Surrogate-model predictions

Calculations on one Te atom in place of a host Ge atom in the first coordination shell of the Se_Ge substitutional defect in germanium with ML-HSE06 yield an energy released by the reaction Se_Ge(+2) + Te_Ge(+2) + 3 e⁻ → Se_Ge–Te_Ge(+1) of 0.42 eV.

Calculations on diffusing Pd interstitials with charge +2 in SnO (tetragonal) with ML-estimated r2SCAN yield an energy barrier for diffusion (excluding formation) of 0.93 eV.

With estimated HSE06, we obtain for a complex of substitutional Fe on the Cd sublattice and substitutional Mg on the Cd sublattice in zinc-blende CdTe a binding energy of the neutral pair of 0.08 eV.

With ML-predicted HSE06, we obtain for the 1NN complex of one Li atom in an interstitial position with Ti at a site normally held by Si in 4H-SiC (P63mc) a binding energy (positive if they attract) (Fermi level at the valence band's top) of 0.48 eV.

Calculations on the In_Hf-Re_Hf pair in monoclinic HfO2 (P21/c) with ML-predicted HSE06 (remark: shallow levels aren't counted) yield a location of ε(-2/-3) above the valence band edge of 5.32 eV.

With ML-HSE06, we obtain for the Na interstitial and substitutional Nb on the Ga site on neighbouring sites in zinc-blende GaAs (remark: shallow levels aren't counted) a ε(+2/+1) referenced to the valence band edge of 0.33 eV.

With estimated HSE06, we obtain for a nearest-neighbor pair of a Cu_i interstitial and a Hf atom occupying a Ga site in β-Ga2O3 a pair binding energy for a Fermi level at mid-gap of -0.28 eV.

Calculations on interstitial Co next to interstitial Fe in hexagonal La2O3 (P-3m1) with estimated HSE06 (remark: shallow levels aren't counted) yield a +5/+4 level below the conduction band minimum of 3.98 eV.

With estimated HSE06, we obtain for the nearest-neighbour pair of the Y-on-Zr substitution and N substituting for O in HfZrO4 (Pc) (an ordered alloy) a binding energy (positive if they attract) (N_O(+1) + Y_Zr(-1) → N_O–Y_Zr(0)) of 0.23 eV.

With ML-predicted HSE06, we obtain for the As_N-Sr_B complex in h-BN (P63/mmc) a complex binding energy for total charge -2 of 0.82 eV.

With estimated HSE06, we obtain for a complex of S substituting for O and Se in place of one O atom in bixbyite In2O3 a binding energy (positive if they attract) (S_O(+2) + Se_O(0) → S_O–Se_O(+2)) of 0.68 eV.

Calculations on I on O's site next to Te on O's site in alpha-Al2O3 (R-3c) with estimated HSE06 yield a binding energy at E_F = the conduction band's bottom of 0.98 eV.

Calculations on a complex of Li at a Ge site and N on the O site in tetragonal GeO2 with ML-predicted HSE06 yield a fixed-charge binding energy (q = 0) of 2.21 eV.

Calculations on a complex of Cl at an O site and Fe in place of one Be atom in wurtzite BeO (P63mc) with ML-predicted HSE06 yield a charge-conserving binding energy for Cl_O(+1) + Fe_Be(-2) → Cl_O–Fe_Be(-1) of 2.74 eV.

With ML-predicted HSE06, we obtain for a single As atom replacing Si and Cr at an interstitial site on neighbouring sites in zinc-blende SiGe (F-43m) (an ordered alloy) (remark: shallow levels aren't counted) a position of the +1/0 level above the VBM of 0.96 eV.

Calculations on the nearest-neighbour pair of P occupying one In site and C occupying one In site in zinc-blende InP (F-43m) with ML-estimated HSE06 (remark: shallow levels aren't counted) yield a +3/+2 level below the conduction band minimum of 0.82 eV.

With ML-estimated HSE06, we obtain for a complex of substitutional Mg on the C sublattice and a Mn_i interstitial in diamond (remark: shallow levels aren't counted) an energy of the +2/+1 transition below the conduction band bottom of 4.31 eV.

Calculations on one Cu atom in an interstitial position and P at a site normally held by N side by side in wurtzite GaN with surrogate HSE06 (remark: shallow levels aren't counted) yield a +2/+1 thermodynamic level (from VBM) of 0.66 eV.

Calculations on I on O's site next to Mg on Si's site in alpha-quartz SiO2 with surrogate HSE06 yield a binding energy (positive if they attract) (between neutral defects) of 7.21 eV.

Calculations on the nearest-neighbour configuration of the N_P substitutional defect and one Sn atom in place of a host Ga atom in zinc-blende GaP (F-43m) with ML-estimated HSE06 yield a Fermi-level-dependent binding energy at the valence band's top of 0.04 eV.

With ML-predicted r2SCAN, we obtain for Mn interstitial, q = +1 in YOF (rhombohedral) a kinetic barrier to long-range diffusion of 1.91 eV.

Calculations on Si-site Pt with an adjacent Si vacancy in orthorhombic NiSi with surrogate r2SCAN yield a migration barrier of 1.84 eV.

With ML-HSE06, we obtain for the I_O-Te_O pair in MgO (Fm-3m) (remark: shallow levels aren't counted) a position of the +5/+4 level above the VBM of 0.09 eV.

With ML-HSE06, we obtain for an arsenic atom occupying an oxygen site next to a Na_i interstitial in InGaZnO4 (P2/m) (an ordered alloy) (remark: shallow levels aren't counted) an energy of the +2/+1 transition above the valence band top of 1.53 eV.

With ML-estimated HSE06, we obtain for the Be-on-Ti substitution immediately neighbouring B substituting for Ti in anatase TiO2 a charge-conserving binding energy for B_Ti(-1) + Be_Ti(-2) → B_Ti–Be_Ti(-3) of 0.1 eV.

With ML-predicted HSE06, we obtain for S substituting for O next to Si at an O site in monoclinic ZrO2 (P21/c) an association energy for S_O(0) + Si_O(+4) → S_O–Si_O(+4) of 1.12 eV.

Calculations on Al on Si's site next to Cd on Si's site in sinoite (Si2N2O) with estimated HSE06 yield a pair binding energy (Al_Si(-1) + Cd_Si(-1) → Al_Si–Cd_Si(-2)) of -0.4 eV.

Calculations on Pd in interstitial configuration carrying total charge +2 in AlN (wurtzite) with estimated r2SCAN yield a migration energy of 1.74 eV.

With ML-estimated HSE06, we obtain for Al substituting for Si paired with C at a Hf site in HfSiO4 (I41/amd) a binding energy with pair and constituents neutral of 1.26 eV.

Calculations on a manganese atom occupying a silicon site paired with a silicon atom at an interstitial site in β-Si3N4 with ML-estimated HSE06 yield a binding energy of the complex formed via Mn_Si(-2) + Si_i(+1) → Mn_Si–Si_i(-1) of 3.03 eV.

With ML-estimated HSE06, we obtain for the nearest-neighbour pair of Sc on the In sublattice and a single In vacancy in In0.5Ga0.5As, with In and Ga in alternate (001) planes (the real alloy is mostly random) (remark: shallow levels aren't counted) an energy of the 0/-1 transition above the valence band top of 0.11 eV.

With ML-predicted HSE06, we obtain for a nearest-neighbor pair of a C_O substitution and C replacing an O atom in cubic Y2O3 (Ia-3) a fixed-charge binding energy (q = +6) of 1.66 eV.